Bi₃AlTi₈ [P4/mmm] was studied in ML-r2SCAN, where its mean atomic volume equals 19.2 Å^3/atom. ZnCr2S7 [P21] was studied in ML-r2SCAN, where its m*_DOS,h equals 4.2 m₀. Within ML-r2SCAN, Pt₆Ni₅Mo [Immm] is found to have a predicted E_gap with SO coupling of 0.00 eV. Within ML-HSE06, NbO₅V [Pna2₁] is found to have an electronic part of the polarisability (αel) of 14.7 Å³ per formula unit. Within ML-r2SCAN, TiRaSiO₅ [C2/c] is found to have an atomisation energy per atom of 6.39 eV/atom. Within ML-r2SCAN, TiBiAsO₆ [P312] is found to have a phonon contribution to the Helmholtz free energy (T = 600 K) of -43 meV per atom. TaYSrBaO₆ [Pc] was studied in ML-r2SCAN, where its stiffness coefficient c13 equals 98 GPa. Within ML-r²SCAN+rVV10, LaNi₂(100) on RbHoO₂(101̄4) is found to have a shortest film–substrate distance of 1.99 angstrom. C₁₄H₁₀N₆O₄Mg [Cc] was studied in ML-r²SCAN+SOC, where its r2SCAN Eg w/ SOC equals 3.33 eV. Within ML-r2SCAN, ZnVZr [Pnma] is found to have a stiffness coefficient c13 of 67 GPa. Within ML-r²SCAN+rVV10, tetragonal MoO₂(001) on cubic GeTe(100) is found to have an interface dipole (ID) of -0.27 eV. Mo₂ZnO₇ [Iba2] was studied in ML-r2SCAN, where its hole Fröhlich coupling constant equals 6.0. CoZn4Rh6Be4Mg [P4/mmm] was studied in ML-r2SCAN, where its magnetic energy difference ΔE = E_other − EFM (lowest-energy other order) equals -5 meV per magnetic atom. Within ML-r2SCAN, CeMo2O8 [P-3m1] is found to have a phonon contribution to the Helmholtz free energy (T = 298 K) of 31 meV per atom. O on Se's site in Rb3PSe4 [Pmn21] (in the growth that favours it most) was studied in ML-r²SCAN with HSE06 band edges (remark: further charges may be stable), where its E_f(q = 0, EF = E_VBM) equals 0.47 eV. CuPtLa₂ [P2₁/m] was studied in ML-r2SCAN, where its imaginary dielectric function ε2 (interband only) at 3 eV equals 10.4.